Estimates, from a fitted model

Columns: ML-estimated room-temperature thermal conductivity [W/(m K)]; ML-estimated mean atomic volume [Å³]
Al4Se3 (space group Pnnm, #58): 1.9 22.5
Li12Te5Zn4Se5: 1.8 21.5
MgYSeO: 11 17.23
RhTiSb: 14 18.61
Nb4GeTe4: 1.2 24.6
Ga2Mg3Si3O12: 4.0 9.68
europium(III) iodide: 1.0 39.8
TeS: 1.9 27.7